Machine-learning estimates, not calculations

## 4H-SiC [P63mc], nearest-neighbour configuration of one Co atom in place of a host C atom and the Li_Si substitutional defect
estimated HSE06 results
binding energy for E_F pinned at the valence band's top: 3.85 eV

## bixbyite In2O3 [Ia-3], K on In's site next to Zr on In's site
ML-predicted HSE06 results
Fermi-level-dependent binding energy at the conduction band's bottom: 0.95 eV

## HfZrO4 [Pc], Li on Zr's site next to N on O's site, an ordered alloy
ML-predicted HSE06 results
pair binding energy at total charge -1: 2.06 eV

## diamond cubic Si [Fd-3m], single Cl atom replacing Si in the first coordination shell of As substituting for Si
ML-estimated HSE06 results
binding energy with the Fermi level at the valence band's top: -0.18 eV

## wurtzite GaN, Na on Ga's site next to interstitial Li
ML-estimated HSE06 results
fixed-charge binding energy (q = 0): 0.93 eV

## monoclinic ZrO2 [P21/c], Ga_Zr-Na_Zr pair
estimated HSE06 results
stabilization energy of the pair in Ga_Zr(-1) + Na_Zr(+1) → Ga_Zr–Na_Zr(0): 1.25 eV

## alpha-Al2O3 [R-3c], 1NN complex of the Cu_i defect with Re occupying one Al site
ML-estimated HSE06 results
reaction energy gain for Re_Al(-2) + Cu_i(-1) → Re_Al–Cu_i(-3): 1.25 eV

## zinc-blende GaAs, B substituting for Ga adjacent to the Hf-on-Ga substitution
surrogate HSE06 results
energy lowering upon pairing, B_Ga(0) + Hf_Ga(+1) → B_Ga–Hf_Ga(+1): 0.03 eV

## wurtzite AlN, K on Al's site next to interstitial N
ML-HSE06 results
neutral complex dissociation energy: 2.87 eV

## C [Fd-3m], one Mn atom in place of a host C atom adjacent to one S atom in place of a host C atom
surrogate HSE06 results
equilibrium binding energy at the conduction band's bottom: 2.79 eV

## monoclinic HfO2, pair made of Ti at the Hf position and a vanadium interstitial
ML-predicted hybrid DFT (HSE06) results
binding energy (positive if they attract) (Ti_Hf(-1) + vanadium_i(0) → Ti_Hf–vanadium_i(-1)): 0.68 eV

## hexagonal La2O3 [P-3m1], single Ga atom replacing La directly beside C on the O sublattice
estimated HSE06 results
binding energy associated with C_O(-2) + Ga_La(-2) → C_O–Ga_La(-4): 0.11 eV

## zinc-blende InP, single Ga atom replacing P next to an extra O atom between lattice sites
ML-HSE06 results
binding energy for E_F pinned at the valence band's top: 0.46 eV

## zinc-blende CdTe [F-43m], Li on Cd's site next to P on Cd's site
ML-estimated HSE06 results
binding energy when E_F lies at the conduction band's bottom: -0.04 eV

## rutile GeO2, P on O's site next to Sn on Ge's site
surrogate HSE06 results
binding energy (positive if they attract) (P_O(+5) + Sn_Ge(0) → P_O–Sn_Ge(+5)): 0.41 eV

## β-Ga2O3, Be on Ga's site next to P on O's site
ML-predicted HSE06 results
neutral binding energy: 2.17 eV